Task: estimate the ML-r²SCAN+rVV10 result for the rubidium thorium selenide RbTh$_{2}$Se$_{6}$ (space group Immm, orthorhombic).
Answer: E$_{coh}$ 4.93 eV atom⁻¹

Q: What does ML-DFT (r2SCAN) give for La2MgNi4In3 (space group P-4m2)?
A: The E$_{coh}$ is 3.86 eV atom⁻¹.

Q: What does ML-DFT (r2SCAN) give for the lanthanum zirconium phosphide LaZrP$_{2}$ (space group P-3m1, trigonal)?
A: The E$_{coh}$ is 5.73 eV atom⁻¹.

Task: estimate the ML-DFT (r2SCAN) result for SrHoSi$_{4}$N (space group R-3, rhombohedral).
Answer: E$_{coh}$ 4.91 eV atom⁻¹

Task: estimate the ML-r²SCAN+rVV10 result for C$_{3}$H$_{10}$B$_{9}$NaO$_{5}$ (space group Pc, monoclinic).
Answer: E$_{coh}$ 5.17 eV atom⁻¹

Q: What does ML-DFT (r2SCAN) give for Mg2BZn2 (space group Ibam)?
A: The E$_{coh}$ is 2.49 eV atom⁻¹.

Q: What does ML-DFT (r2SCAN) give for Ag3VIn (space group P213)?
A: The E$_{coh}$ is 3.09 eV atom⁻¹.

Task: estimate the ML-DFT (r2SCAN) result for intermetallic CeTcAl$_{2}$ (space group Cmcm, orthorhombic).
Answer: E$_{coh}$ 4.82 eV atom⁻¹

Q: What does ML-r²SCAN+rVV10 give for the lanthanum telluride La$_{2}$Te$_{3}$ (space group Fddd, orthorhombic)?
A: The E$_{coh}$ is 4.98 eV atom⁻¹.

Task: estimate the ML-DFT (r2SCAN) result for intermetallic V$_{7}$Sc (space group R-3m, rhombohedral).
Answer: E$_{coh}$ 4.53 eV atom⁻¹

Task: estimate the ML-DFT (r2SCAN) result for Mn$_{2}$O$_{2}$(CP$_{2}$) (space group C2/m, monoclinic).
Answer: E$_{coh}$ 4.78 eV atom⁻¹

Q: What does ML-DFT (r2SCAN) give for intermetallic UAuBi$_{2}$ (space group P4/nmm, tetragonal)?
A: The E$_{coh}$ is 3.65 eV atom⁻¹.

Q: What does ML-DFT (r2SCAN) give for intermetallic Ba$_{3}$Pb$_{4}$In$_{2}$ (space group C2/m, monoclinic)?
A: The E$_{coh}$ is 3.06 eV atom⁻¹.

Task: estimate the ML-r²SCAN+rVV10 result for TlPdPaS3 (space group Cmcm).
Answer: E$_{coh}$ 5.01 eV atom⁻¹

Task: estimate the ML-DFT (r2SCAN) result for intermetallic Sr$_{4}$Mg$_{3}$ (space group Immm, orthorhombic).
Answer: E$_{coh}$ 1.74 eV atom⁻¹

Q: What does ML-DFT (r2SCAN) give for intermetallic HfNbMoPd (space group P4mm, tetragonal)?
A: The E$_{coh}$ is 5.99 eV atom⁻¹.

Q: What does ML-DFT (r2SCAN) give for Mg$_{2}$Zr$_{2}$In$_{2}$P$_{3}$N$_{3}$ (space group C2/c, monoclinic)?
A: The E$_{coh}$ is 4.64 eV atom⁻¹.

Q: What does ML-r²SCAN+rVV10 give for Cs$_{2}$SiSeS$_{7}$ (space group C222$_{1}$, orthorhombic)?
A: The E$_{coh}$ is 3.54 eV atom⁻¹.

Q: What does ML-DFT (r2SCAN) give for intermetallic ZnIn$_{6}$Ni$_{27}$Au$_{2}$ (space group Pm, monoclinic)?
A: The E$_{coh}$ is 4.15 eV atom⁻¹.

Task: estimate the ML-r²SCAN+rVV10 result for Cd$_{2}$OS (space group P-1, triclinic).
Answer: E$_{coh}$ 3.10 eV atom⁻¹

Q: What does ML-DFT (r2SCAN) give for AcZnInS3 (space group Pnma)?
A: The E$_{coh}$ is 4.13 eV atom⁻¹.

Q: What does ML-r²SCAN+rVV10 give for HgZn2Te3 (space group Cmc21)?
A: The E$_{coh}$ is 2.33 eV atom⁻¹.

Task: estimate the ML-DFT (r2SCAN) result for intermetallic Ca$_{4}$AuZn$_{3}$ (space group Pmm2, orthorhombic).
Answer: E$_{coh}$ 2.40 eV atom⁻¹

Task: estimate the ML-DFT (r2SCAN) result for CoMn$_{3}$Ge$_{8}$S$_{12}$ (space group P1, triclinic).
Answer: E$_{coh}$ 3.81 eV atom⁻¹